Ni2TiO4 (space group Pbam, #55), O vacancy (VO) by ML-HSE06 (remark: further charges may be stable) → transition level above valence band (0/-1) 3.0 eV
Ca2N/1L InSe junction by ML-r²SCAN+rVV10 → unrelaxed work of separation 2.4 J/m²
Fe(110) on Si3N4(10−10) (β-silicon nitride structure) by ML-r²SCAN+rVV10 (remark: this method failed a lab check) → work of separation 3.0 J/m²
In3MgAu8 (space group R3m, #160) by ML-r2SCAN → formation energy -0.2 eV per atom
As(0001)/1L ZrSe2 junction by ML-r²SCAN+rVV10 → unrelaxed work of separation 0.3 J/m²
TaVO5 (space group Cc, #9) by ML-r²SCAN+U → shear modulus 42 GPa
Mo7SiS16 (space group Cm) by ML-r²SCAN+D4 → static dielectric constant 12
Te47Si37S16 glass by ML-r²SCAN with HSE06's shift (remark: a learned potential made the glass; this method failed a lab check) → predicted Tauc gap 1.4 eV
Hf2UNb4Ir6Os2 (space group P4/mmm) by ML-r2SCAN → formation energy -0.6 eV per atom
Li4CaO(01-11) (space group P3m1, #156) by an ML model of the study of adsorption in HSE06 (starting from r²SCAN's structures) → adsorption energy of CO by HSE06 -1.1 eV
Cd4Sr3Si3O12S (space group P-43n, #218), at 300 K by ML-r2SCAN → isotopically pure lattice thermal conductivity 1.7 W/(m K)
YF3 (space group P63/m), S on F's site by ML-HSE06 (remark: further charges may be stable) → transition level above valence band (+1/0) 4.0 eV
NaBRh4O8 (space group Pmn21, #31) by ML-r2SCAN → hole mass 6 m_e
W0.56Te0.44O1.99N0.38 glass by ML-r²SCAN+rVV10 (remark: a learned potential made the glass) → Young's modulus 50 GPa
GaSiCN(110) (space group Pmc21, #26) by ML-r2SCAN → ionization potential 5.3 eV
Ca2MgZnIn4Cu4 (space group Cmmm, #65) by ML-r2SCAN → plasma frequency 5.7 eV
Ga6Ge3Se7S2 (space group P1, #1) by ML-r²SCAN+rVV10 → mean lattice thermal conductivity with one isotope of each element at 300 K by the Boltzmann equation in r2SCAN 7 W/(m K)
cubic Pt(111)/cubic SrF2(111) interface by ML-r²SCAN+rVV10 with HSE06 band edges (remark: this method failed a lab check) → electron barrier 4.5 eV
LiBa3UO6 (space group C2/c, #15) by ML-r2SCAN → predicted band gap 1.8 eV
CrZr15O7N17 (space group P1, #1) by ML-HSE06 → electronic permittivity 7.0
trigonal MgBr2(0001)/orthorhombic Sr2PdO3(001) junction by ML-r²SCAN+rVV10 (remark: this method failed a lab check) → work of separation 0.3 J/m²
amorphous Ta61La33Zr6 oxynitride with 36% N by ML-r²SCAN with HSE06's shift (remark: a learned potential made the glass; this method failed a lab check) → predicted Tauc gap 3.5 eV
Y45P37As18 glass by ML-r²SCAN+rVV10 (remark: a learned potential made the glass) → density 4.7 g/cm³
ScGaAs2(110) (space group I-42d, #122), from the bulk band edges by ML-r²SCAN+rVV10 → ionization potential 4.9 eV